Estimated by a model fitted to DFT

Ni3S2(01-12) on an Ir2Si(100) substrate was studied in estimated r2SCAN+rVV10, where its interface separation energy equals 3.36 J m-2.

W2B(001) on a SrMoO4(001) substrate was studied in estimated r2SCAN+rVV10 (remark: this method failed a lab check: work of separation), where its interface separation energy equals 1.82 J m-2.

Within estimated r2SCAN+rVV10, AuSn(10-11) on a FePt(001) substrate is found to have an interface separation energy of 3.35 J m-2.

Within estimated r2SCAN+rVV10, PaN(111) on a CaTi2O4(010) substrate is found to have an interface separation energy of 3.18 J m-2.

CdF2(110) on a ZnF2(100) substrate was studied in estimated r2SCAN+rVV10, where its interface separation energy equals 0.74 J m-2.

P4/mmm TiAlN2(001) [rock salt (100)] on P63/mmc TaS2(0001) was studied in estimated r2SCAN+rVV10, where its interface separation energy equals 2.32 J m-2.

Within estimated r2SCAN+rVV10, Pm-3n Nb3Au(110) on Fd-3m Gd2Ti2O7(110) (remark: this method failed a lab check: work of separation) is found to have an interface separation energy of 2.15 J m-2.

Within estimated r2SCAN+rVV10, Cr(111) on a TiC(100) substrate is found to have an interface separation energy of 3.09 J m-2.

Within estimated r2SCAN+rVV10, Amm2 KNbO3(100) on F-43m InP(100) is found to have an interface separation energy of 0.71 J m-2.

Within estimated r2SCAN+rVV10, a Pb(001)/Si-terminated V3Si(111) stack (remark: this method has passed no lab check, and failed one on pairs that react) is found to have a work of interfacial separation per unit area of 1.78 J m-2.

TiIr3(111) on a Pd3Sn(111) substrate was studied in estimated r2SCAN+rVV10, where its interface separation energy equals 4.2 J m-2.

Pnma Co2Si(100) on Pm-3m Ba3SnO(110) was studied in estimated r2SCAN+rVV10, where its interface separation energy equals 1.65 J m-2.

Within estimated r2SCAN+rVV10, P42/mnm CrO2(101) on I41/amd Mo2N(100) is found to have an interface separation energy of 2.78 J m-2.

Within estimated r2SCAN+rVV10, AlF3(01-12) on a CdUO4(010) substrate is found to have an interface separation energy of 0.44 J m-2.

P4/mmm TiAl(001) on Fm-3m DyH2(110) was studied in estimated r2SCAN+rVV10, where its interface separation energy equals 2.13 J m-2.

Within estimated r2SCAN+rVV10, R-3m Sb(01-15) on I-42d SiO2(101) (remark: this method failed a lab check: work of separation) is found to have an interface separation energy of 1.13 J m-2.

body-centered cubic W(110) on a PtSi(101) substrate was studied in estimated r2SCAN+rVV10, where its interface separation energy equals 4.13 J m-2.

Within estimated r2SCAN+rVV10, Pb(111) on a Te(10-10) substrate (remark: this method failed a lab check: work of separation) is found to have an interface separation energy of 0.53 J m-2.

Ni(110) on a SmRh(110) substrate was studied in estimated r2SCAN+rVV10, where its interface separation energy equals 3.59 J m-2.

Im-3m Ra(100) on Cmcm TaB(010) was studied in estimated r2SCAN+rVV10, where its interface separation energy equals 1.76 J m-2.

Within estimated r2SCAN+rVV10, Fd-3m LaPt2(110) on P6/mmm ThNi2(10-10) is found to have an interface separation energy of 3.58 J m-2.

Zr3Te(100) on a NiB(010) substrate was studied in estimated r2SCAN+rVV10, where its interface separation energy equals 2.88 J m-2.

Cr3C(011) on a TiIr3(110) substrate was studied in estimated r2SCAN+rVV10, where its interface separation energy equals 5.71 J m-2.

R-3m PtCoO2(11-20) on Pnnm CaBr2(100) was studied in estimated r2SCAN+rVV10 (remark: this method failed a lab check: work of separation), where its interface separation energy equals 0.71 J m-2.

Within estimated r2SCAN+rVV10, Mo2N(101) on a TiTc(100) substrate is found to have an interface separation energy of 6.16 J m-2.

Within estimated r2SCAN+rVV10, NiF2(100) on an AgInTe2(110) substrate is found to have an interface separation energy of 0.45 J m-2.

Within estimated r2SCAN+rVV10, NiSi(011) on a DyH2(111) substrate is found to have an interface separation energy of 2.3 J m-2.

Within estimated r2SCAN+rVV10, an Au(001)/TiB(101) stack (remark: this method has passed no lab check, and failed one on pairs that react) is found to have a work of interfacial separation per unit area of 3.12 J m-2.

Within estimated r2SCAN+rVV10, Rh(001) on SnO2-ended BaSnO3(001) (cubic perovskite structure) (remark: this method failed a lab check: a work of adhesion's change between two substrates) is found to have a work of interfacial separation per unit area of 2.28 J m-2.

Within estimated r2SCAN+rVV10, Cmmm Ta5B6(111) on P63/mmc WS2(0001) (remark: this method failed a lab check: work of separation) is found to have an interface separation energy of 0.73 J m-2.

Within estimated r2SCAN+rVV10, LuS(100) on an AlGaN2(100) [wurtzite (11-20)] substrate (remark: this method failed a lab check: work of separation) is found to have an interface separation energy of 2.34 J m-2.

Within estimated r2SCAN+rVV10, MnBi(10-10) on a LaBi(100) substrate is found to have an interface separation energy of 0.8 J m-2.